# Predictions of a model fitted to DFT for real and hypothetical materials (not simulated directly)

ML-r²SCAN with HSE06's shift predicts that amorphous HfO2-doped TeO2 (17 mol% HfO2) (remark: a learned potential made the glass; this method failed a lab check) has an estimated Tauc bandgap E_g of 3.64 eV. ML-r²SCAN with HSE06's shift predicts that a-Sb50Se32Te10Ge8 (remark: a learned potential made the glass; this method failed a lab check) has an estimated Tauc bandgap E_g of 0.54 eV. ML-r²SCAN with HSE06's shift gives a-Te52Ge28Se16P4 (remark: a learned potential made the glass; this method failed a lab check) an estimated Tauc bandgap E_g of 0.69 eV. ML-r²SCAN with HSE06's shift predicts that amorphous As21Se43Te36 (remark: a learned potential made the glass; this method failed a lab check) has an estimated Tauc bandgap E_g of 0.91 eV.